Read every value below as a machine-learned estimate of what the stated method would give, not as a calculation or measurement. Some random noise has been added.

System: a substitutional B atom at the interface that Ge(001) forms with amorphous AlLaO3 (remark: an idealized interface; a learned potential made the glass); functional: estimated r2SCAN; interfacial segregation energy (energy at the preferred interface site, taking the semiconductor interior as zero): about -1.4 eV.
The table lists the estimated r2SCAN interfacial segregation energy for the MoNi4/Si(111) interface with vanadium at an interstitial site (remark: an idealized interface) as -2.6 eV.
For a single S interstitial where CoSi meets Si(110) (remark: an idealized interface), estimated r2SCAN gives the bulk-to-interface transfer energy (dopant energy at the best interface site minus that in the semiconductor) as -1.75 eV.
For reference, the estimated r2SCAN solute segregation energy (energy with the dopant at its preferred interface site less that with it in the semiconductor) for an extra F atom between lattice sites at the plane of contact between RhSi (FeSi type) and Si(110) (remark: an idealized interface) is -1.7 eV.
The estimated r2SCAN data give the bulk-to-interface transfer energy (dopant energy at the best interface site minus that in the semiconductor) for the amorphous Sc0.9Hf0.1O1.55/Si(001) heterointerface hosting a single Mo interstitial (remark: an idealized interface; a learned potential made the glass) as 0.5 eV.
The estimated r2SCAN value of the segregation energy (dopant energy at the best interface site minus that inside the semiconductor) for Pt3In (relaxed from COD 9009698) on Si(110) with an extra Fe atom between lattice sites at the interface (remark: an idealized interface) is -2.0 eV.
As for a substitutional S atom located at the Si(110)/Pd boundary (remark: an idealized interface), the segregation energy (final minus initial energy as the dopant leaves the semiconductor interior for the best interface site) with estimated r2SCAN comes out at -2.9 eV.
The estimated r2SCAN number for the interface segregation energy (lowest-energy interface site minus semiconductor bulk site) of a single P atom replacing Si at the interface between Ni2B and Si(111) (remark: an idealized interface) is -0.83 eV.
The bulk-to-interface transfer energy (dopant energy at the best interface site minus that in the semiconductor) for one Ni atom in an interstitial position at the interface of Ge(001) with an overlayer of Cr (bcc) (remark: an idealized interface), according to estimated r2SCAN, is -2.6 eV.
Modelling a single Zn atom replacing Si where Sc2Pt meets Si(110) (remark: an idealized interface) with estimated r2SCAN, one finds that the segregation energy (dopant energy at the best interface site minus that inside the semiconductor) is -1.3 eV.
Next is the Mg_Si substitutional defect located at the SiGe(001)/NbIr boundary (remark: an idealized interface), where estimated r2SCAN puts the interface segregation energy (lowest-energy interface site minus semiconductor bulk site) at about -2.1 eV.
In this work, the solute segregation energy (energy with the dopant at its preferred interface site less that with it in the semiconductor) for Cu at an interstitial site at the junction of Ca5Ge3 (relaxed from COD 1525750) and Ge(001) (remark: an idealized interface) at the estimated r2SCAN level is about -1.1 eV.
Density functional theory with estimated r2SCAN puts the interface segregation energy for an interface between alpha-FeSi2 (tetragonal) and Ge(001) containing vanadium at an interstitial site (remark: an idealized interface) at -4.24 eV.
